Estimates, from a fitted model

Columns: ML-estimated ε_0; ML-estimated bulk modulus [GPa]
O6TbTiV is 18.4, 129
ClISr is 8.8, 30.7
H4HfO9V2 is 9.9, 48.3
CeS6TaTi is 41.7, 54
Ba1.632Ca0.288Nd0.04Ce0.04MgGe2O7 is 9.3, 85
BaMoO6SrZn is 30.7, 129
Br6Ca4O (space group P63mc, #186) is 8.6, 29.5
Sr5Ta2.6Nb1.4O15 is 33.8, 127
Ca3InNb3O12 is 30.2, 142
Ca2O7Ti2Zn is 64, 144
GeO4RbTl is 9.1, 49.2
Cl4HLi3 is 9.4, 25.8
NaNiO4V is 8.1, 82
N2O9Te2 is 8.0, 24.9
V2ZnH4O8 is 8.5, 54
cobalt(I) chloride is 6.9, 30.2